Learned estimates of DFT results for real and hypothetical materials (not simulated directly).

VC$_4$O$_4$·2H$_2$O in P2$_1$/c
functional: ML-r²SCAN+rVV10
average electron effective mass: 5 m_e

ordered KHf$_{0.5}$Zr$_{0.5}$ON in P4/mmm
functional: ML-DFT (r2SCAN)
average electron effective mass: 0.4 m_e

Cs2Pt(CN)4 in P4/mmm
functional: ML-DFT (r2SCAN)
average electron effective mass: 0.7 m_e

Ba$_6$TeS$_5$ in C2/m
functional: ML-r²SCAN+rVV10
average electron effective mass: 0.4 m_e

Bi$_2$CuCoO$_6$ in C2/c
functional: ML-r²SCAN+U
average electron effective mass: 2.1 m_e

Sm$_3$FeGaS$_7$ in P6$_3$
functional: ML-DFT (r2SCAN)
average electron effective mass: 5 m_e

Sc$_3$ReO$_7$ in C222$_1$
functional: ML-DFT (r2SCAN)
average electron effective mass: 2.6 m_e

LiBO$_2$ in P2$_1$
functional: ML-r²SCAN, without spin-orbit coupling, over all directions
average electron effective mass: 0.7 m_e